Source of all values: a machine-learned model estimating the named method's output, not calculations or measurements. Some random noise has been added.

The value we adopt for the estimated HSE06 binding energy E_b (neutral defects, positive if bound) of the S_{O}–Pd_{Ti} pair in tetragonal SrTiO3 is 1.6 eV.
Estimated HSE06 | a Re-for-Ga substitution adjacent to Al at an interstitial site (Re_Ga–Al_i) in gallium mononitride | binding energy (neutral pair from neutral constituents, energy released on pairing) | 0.4 eV
We consider the Pt–Na complex (Pt(i)–Na(Zn)) in zinc-blende ZnS (F-43m, cubic), for which the estimated HSE06 binding energy of the complex for neutral pair from neutral constituents (positive if bound) is 2.87 eV.
Next is Bi at the Se position adjacent to Mo in an interstitial position (Bi_Se–Mo_i) in 2H-tungsten diselenide, where estimated HSE06 puts the binding energy (positive if they attract) (between neutral defects) at 0.98 eV.
The estimated HSE06 data give the binding energy (positive if they attract) (between neutral defects) for Si on Ce's site next to interstitial B in ceria (CeO2) (Fm-3m) as 3.3 eV.
The estimated HSE06 data give the binding energy E_b (neutral pair from neutral constituents, energy cost of separating the pair) for the Nb-Pd pair (Nb(i)–Pd(Ga)) in beta-gallium sesquioxide (C2/m, no. 12) as about 3.33 eV.
Checked the estimated HSE06 binding energy E_b (neutral pair from neutral constituents, > 0 is attractive) for substitutional N on the O site adjacent to substitutional Te on the O site in cubic O₃Sc₂ and got 1.4 eV.
Estimated neutral binding energy (referenced to the two isolated neutral defects, positive if pairing is favoured) for the Fe-on-Mo substitution and one Sb atom in place of a host S atom side by side in ML MoS2 (estimated HSE06): 1.3 eV.
The value we adopt for the estimated HSE06 binding energy E$_b$ (neutral defects, energy cost of separating the pair) of the Bi–Ti complex (Bi$_\text{O}$–Ti$_\text{Al}$) in θ-Al$_2$O$_3$ is 2.48 eV.
The estimated HSE06 data give the complex binding energy (positive if bound) for neutral defects for a Ta–Ti defect pair (Ta_{i}–Ti_{i}) in B3 aluminum arsenide as 1.40 eV.
With exchange and correlation described by estimated HSE06, the association energy for neutral pair from neutral constituents (positive means attraction) for Se on O's site next to interstitial F in alpha-quartz GeO2 (P3121) is 0.63 eV.
Turning to a defect pair of Ag at an interstitial site and a substitutional As impurity at the O site in monoclinic O2Zr (P21/c), the estimated HSE06 binding energy (positive if they attract) (between neutral defects) amounts to about 2.99 eV.
According to estimated HSE06, the binding energy Eb for neutral defects (energy released on pairing) for Cu replacing Zn next to a vanadium interstitial in B4 OZn equals about 4.1 eV.
Estimated HSE06 puts the defect-pair binding energy (all species neutral, positive for attraction) for a vacancy on the Se sublattice and Fe on the W sublattice side by side in ML WSe2 at 1.6 eV.
The estimated HSE06 functional places the defect-defect binding energy for an added C atom on top of the layer immediately neighbouring one B atom adsorbed on the sheet in ML MoSe2 (remark: all defects neutral) at 0.2 eV.
